Surrogate-model predictions

{"formula": "m-ZrO2", "case": "nearest-neighbor pair of Ta in place of one Zr atom and Ta in place of one Zr atom", "xc": "ML-predicted HSE06", "binding energy for E_F pinned at the host's own trapped hole's level [eV]": -0.11}
{"formula": "C", "sg": "Fd-3m", "case": "complex of a nitrogen interstitial and a Ni_i interstitial", "xc": "ML-estimated HSE06", "binding energy, neutral complex from neutral partners [eV]": 2.44}
{"formula": "monoclinic HfO2", "case": "1NN complex of Nb substituting for Hf with one Cd atom in place of a host Hf atom", "xc": "surrogate HSE06", "binding energy (positive if they attract) (between neutral defects) [eV]": 3.12}
{"formula": "cubic CaF2", "case": "Nb_Ca-V_F complex", "xc": "ML-predicted HSE06", "fixed-charge binding energy for Nb_Ca(0) + v_F(-1) → Nb_Ca–v_F(-1) [eV]": 1.17}
{"formula": "rutile TiO2", "case": "Zn on Ti's site next to interstitial C", "xc": "ML-predicted HSE06", "fixed-charge binding energy for Zn_Ti(-2) + C_i(0) → Zn_Ti–C_i(-2) [eV]": 0.43}
{"formula": "β-Si3N4", "case": "P_N-H_i complex", "xc": "ML-estimated HSE06", "binding energy in the neutral charge state [eV]": 0.5}
{"formula": "bulk hexagonal BN", "case": "W on B's site next to interstitial Li", "xc": "ML-HSE06", "complex binding energy, W_B(0) + Li_i(+1) → W_B–Li_i(+1) [eV]": 1.12}
{"formula": "zinc-blende GaAs", "case": "complex of interstitial Li and S at a site normally held by As at nearest-neighbour separation", "xc": "ML-HSE06", "binding energy (positive if they attract) (S_As(+1) + Li_i(+1) + 2 e⁻ → S_As–Li_i(0)) [eV]": -0.03}
{"formula": "α-GaN", "case": "first-neighbour pair formed by a single O atom replacing N and one K atom in an interstitial position", "xc": "ML-estimated HSE06", "charge-neutral pair binding energy [eV]": -0.16}
{"formula": "2H-AlN", "case": "one La atom in place of a host Al atom directly beside one Ge atom in place of a host Al atom", "xc": "ML-HSE06", "complex binding energy, Ge_Al(-1) + La_Al(0) → Ge_Al–La_Al(-1) [eV]": 0.45}
{"formula": "diamond-cubic Ge", "sg": "Fd-3m", "case": "interstitial Ni next to interstitial Ni", "xc": "ML-predicted HSE06", "binding energy with the Fermi level at the valence band's top [eV]": 0.15}
{"formula": "alpha-Al2O3", "sg": "R-3c", "case": "nearest-neighbour pair of a single Nb atom replacing Al and substitutional Y on the Al site", "xc": "estimated HSE06", "binding energy of the complex formed via Nb_Al(+2) + Y_Al(0) → Nb_Al–Y_Al(+2) [eV]": 0.21}
{"formula": "rutile GeO2", "case": "Ba on Ge's site next to interstitial Be", "xc": "ML-estimated HSE06", "energy released by the reaction Ba_Ge(0) + Be_i(+2) → Ba_Ge–Be_i(+2) [eV]": 0.81}
{"formula": "wurtzite ZnO", "case": "Ge replacing a Zn atom next to a Mn_Zn substitution", "xc": "ML-HSE06", "binding energy (positive if they attract) (Ge_Zn(+2) + Mn_Zn(+1) → Ge_Zn–Mn_Zn(+3)) [eV]": -0.74}
{"formula": "4H-SiC", "sg": "P63mc", "case": "first-neighbour pair formed by substitutional Be on the Si site and substitutional Sb on the Si site", "xc": "ML-estimated HSE06", "energy lowering upon pairing, Be_Si(-2) + Sb_Si(+1) → Be_Si–Sb_Si(-1) [eV]": 1.03}
{"formula": "hafnon, HfSiO4", "case": "Si_O substitutional defect paired with the As_Hf substitutional defect at nearest-neighbour distance", "xc": "estimated HSE06", "binding energy for E_F pinned at mid-gap [eV]": 3.4}
{"formula": "beta-Ga2O3", "case": "complex of the Mo-on-Ga substitution and one Ga atom in an interstitial position at nearest-neighbour separation", "xc": "ML-estimated HSE06", "binding energy (positive if they attract) (Mo_Ga(0) + Ga_i(+1) → Mo_Ga–Ga_i(+1)) [eV]": 0.74}
{"formula": "bulk 2H-WS2", "case": "Hf on W's site next to a vacancy of W", "xc": "surrogate HSE06", "energy gain upon Hf_W(0) + v_W(0) → Hf_W–v_W(0) [eV]": 1.11}
{"formula": "crystalline InGaZnO4, with Ga and Zn ordered in rows", "case": "complex of substitutional B on the Zn sublattice and a vacancy on the Ga site", "xc": "estimated HSE06", "association energy for B_Zn(+1) + v_Ga(0) + h⁺ → B_Zn–v_Ga(+2) [eV]": 0.65}
{"formula": "zinc-blende CdTe", "case": "Sb on the Cd site paired with a W atom occupying a Cd site", "xc": "ML-predicted HSE06", "binding energy (positive if they attract) (Sb_Cd(+1) + W_Cd(+1) → Sb_Cd–W_Cd(+2)) [eV]": -0.14}
{"formula": "Hf0.5Zr0.5O2 in hafnia's polar orthorhombic form, with Hf and Zr in alternate (001) planes", "case": "single Sb atom replacing Zr and a single La atom replacing Zr side by side", "xc": "ML-predicted HSE06", "binding energy (positive if they attract) (Fermi level at the host's own trapped hole's level) [eV]": -0.05}
{"formula": "α-quartz SiO2", "case": "nearest-neighbour pair of the Al-on-Si substitution and the H_i defect", "xc": "ML-estimated HSE06", "charge-conserving binding energy for Al_Si(-1) + H_i(+1) → Al_Si–H_i(0) [eV]": 1.68}
{"formula": "2H-WSe2", "case": "Ca on W's site next to Sc on W's site", "xc": "ML-HSE06", "energy lowering upon pairing, Ca_W(0) + Sc_W(+1) → Ca_W–Sc_W(+1) [eV]": 1.56}
{"formula": "bulk 2H-MoS2", "case": "Ca on Mo's site next to Zn on Mo's site", "xc": "ML-predicted HSE06", "defect-pair binding energy for Ca_Mo(-2) + Zn_Mo(-1) → Ca_Mo–Zn_Mo(-3) [eV]": 0.19}